# Machine-learning estimates for real and hypothetical materials (not first-principles results)

Calculations on the GaAs/Cd0.875Mg0.125S0.6875Se0.3125 interface grown on InP(001) with ML-HSE06 with spin–orbit coupling (remark: this method failed a lab check) yield a valence band step from Cd0.875Mg0.125S0.6875Se0.3125 to GaAs of 1.4 eV. With ML-HSE06 with spin–orbit coupling, we obtain for the Al0.625In0.375N/In0.1875Al0.125Ga0.6875N interface grown on In0.0625Ga0.9375N(0001) (remark: this method failed a lab check) a valence band step from In0.1875Al0.125Ga0.6875N to In0.375Al0.625N of 0.0 eV. Calculations on the Hg0.3125Zn0.625Cd0.0625S0.625Se0.375/GaP0.4375As0.5625 interface grown on GaAs(110) with ML-HSE06 with spin–orbit coupling (remark: this method failed a lab check) yield a valence band step from GaAs0.5625P0.4375 to Hg0.3125Zn0.625Cd0.0625S0.625Se0.375 of -0.7 eV. With ML-HSE06 with spin–orbit coupling, we obtain for AlAs/In0.5625Al0.4375As0.25P0.75 on GaAs(001) (remark: this method failed a lab check) a valence band step from In0.5625Al0.4375As0.25P0.75 to AlAs of -0.1 eV.